# Machine-learning estimates

According to ML-r²SCAN with HSE06 band edges, Br on O's site in GeO2 in P42/nmc (remark: further charges may be stable) has a transition level ε(0/1+) measured from the VBM of 3.96 eV.

At the ML-DFT-r2SCAN level, amorphous SiO2/HfO2 with a mixed-oxide dipole layer (50% Al, 50% Lu, 3.6×10¹⁴ cations/cm²) (remark: a learned potential made the glass; this method failed a lab check; the HfO2 is largely crystalline) shows a ΔV_T of -0.091 V.

At the ML-DFT-r2SCAN level, Si(001) contacted by W5Si3, with segregated Ti shows a specific interface energy γ_i of 1.15 J/m^2.

At the ML-r²SCAN+rVV10 level, Ga4Ca3O9 in Pbcm, #57 shows a modulus of elasticity in shear of 51 GPa.

At the ML-DFT-r2SCAN level, Zn8TeO2S5 in I-4 shows an estimated band gap of 1.49 eV.

According to ML-r²SCAN+rVV10 with HSE06 band edges, the Zn(0001)/1L MoTe2 contact (remark: this method failed a lab check) has a Schottky barrier to the conduction band of 0.49 eV.

At the ML-r²SCAN+D3 level, glassy Te0.41Sb0.33As0.15Ge0.11 (remark: a learned potential made the glass) shows an estimated E_gap (excl. tail states) of 0.99 eV.

According to ML-DFT-r2SCAN, a (0 0 1)-oriented MgLa2Si2 surface in Immm, #71 has an electron work function of 2.20 eV.

At the ML-DFT-r2SCAN level, Ga2RaO4 in P6_322, #182 shows a κ_L (avg., isotopically pure, 300 K, r2SCAN-BTE) of 1.56 W m-1 K-1.

According to ML-DFT-r2SCAN, ZnCoKH6 in P312, #149 has an electron effective mass of 1.24 mₑ.

At the ML-r²SCAN+rVV10 level, Nb(110) bonded to Si-ended CoSi(111) (remark: this method failed a lab check) shows a separation work of 4.47 J/m^2.

At the ML-DFT-r2SCAN level, a (0 1 0)-oriented V3Ti3Sb2 surface in Pmm2, #25 shows an electron work function of 3.91 eV.